## F8Fe2Ge [C2/m, No. 12]
ML-DFT (r2SCAN) results
remark: without LO-TO splitting
highest zone-center phonon frequency: 585 cm-1

## Nb2TiZn [P4mm, No. 99]
ML-DFT (r2SCAN) results
formation energy: -0.06 eV/atom

## Au2Bi3La5P2 [R3m, No. 160]
ML-hybrid DFT (HSE06) results
predicted band gap: 0.00 eV

## Td-WTe2–1L-h-BN interface
ML-r²SCAN+rVV10 results
unrelaxed work of separation: 0.25 J/m²

## La2Te3 [P1], (001) surface
ML-DFT (r2SCAN) results
ionization energy: 5.10 eV

## Sr2Co4SiSnSe12 [Cm], at 300 K
ML-DFT (r2SCAN) results
isotopically pure lattice thermal conductivity: 1.20 W/(m K)

## Ag3TaTe4 [I-42m, No. 121]
ML-r²SCAN+rVV10 results
mean lattice thermal conductivity with one isotope of each element at 300 K by the Boltzmann equation in r2SCAN: 0.70 W/(m K)

## Sr2GaSi2 [C2/m]
ML-DFT (r2SCAN) results
predicted band gap: 0.00 eV

## Sr3AlP3 [Pnma], at 300 K
ML-r²SCAN+rVV10 results
isotopically pure lattice thermal conductivity: 2.67 W/(m K)

## SrTiO3/BiScO3 heterojunction on a (001) PbZr0.75Sn0.25O3 substrate
an ML model of a dielectric-dependent hybrid + spin-orbit coupling results
remark: this method failed a lab check
hole barrier from the first layer into the second: -0.20 eV

## ThTiSi [I4mm]
ML-DFT (r2SCAN) results
shear modulus: 50 GPa

## AlAsGaP [R3m, No. 160]
ML-hybrid DFT (HSE06) results
formation energy: -0.57 eV/atom

## Ba3Ge2SiZn [Imm2, No. 44]
ML-DFT (r2SCAN) results
phonon-limited resistivity at 300 K: 114 μΩ cm

## trigonal La2O3 (0001)/RuP2 (010)
ML-r²SCAN+rVV10 results
remark: this method failed a lab check
work of separation: 0.93 J/m²

## AcBC2La2N [Cmcm, No. 63], (100) slab
ML-DFT (r2SCAN) results
surface energy: 0.78 J/m2

## Fm-3m Pt(111) on R-3c GaBO3(10-14)
ML-r²SCAN+rVV10 results
remark: this method failed a lab check
work of separation: 0.87 J/m²

## Sr2ZnSn4Ga3 [P-4m2]
ML-DFT (r2SCAN) results
formation energy: -0.34 eV/atom

## In0.5Ga0.5As0.8125P0.1875/In0.625Al0.375P heterojunction on a (001) Al0.9375Ga0.0625As substrate
ML-HSE06 + spin-orbit coupling results
remark: this method failed a lab check
hole barrier from the first layer into the second: 0.69 eV

## amorphous 92.5SiO2–7.5La2O3 (mol%)
ML-r²SCAN+rVV10 results
remark: a learned potential made the glass
formation energy: -3.08 eV/atom

## δ-NbN (100)/AgI (110) interface
ML-r²SCAN+rVV10 with HSE06 band edges results
remark: this method failed a lab check
electron barrier: 0.48 eV

## CuIn2NaSe4 [I-42m, No. 121], iron dopant on an indium site (FeIn), in the growth that favours it most
ML-r²SCAN with HSE06 band edges results
remark: further charges may be stable
formation energy with Fermi level in mid gap: 0.28 eV

## a-Si18Ga16Sb4Se62
ML-hybrid DFT (HSE06) results
remark: a learned potential made the glass
predicted gap without tail states: 2.52 eV

## amorphous 81.1SiO2–7.2Y2O3–3.9Ta2O5–7.8TiO2 (mol%)
ML-hybrid DFT (HSE06) results
remark: a learned potential made the glass
predicted gap with tail states: 4.95 eV

## K5SbI2 [R-3m]
ML-DFT (r2SCAN) results
bulk modulus: 11.4 GPa